Surrogate-model predictions

{"formula": "germanium", "case": "Sb-on-Ge substitution and substitutional B on the Ge site side by side", "xc": "ML-predicted HSE06", "binding energy (positive if they attract) (between neutral defects) [eV]": 1.09}
{"formula": "zinc-blende InP", "sg": "F-43m", "case": "F interstitial next to the Fe interstitial", "xc": "ML-predicted HSE06", "complex binding energy, F_i(-1) + Fe_i(+1) → F_i–Fe_i(0) [eV]": 0.64}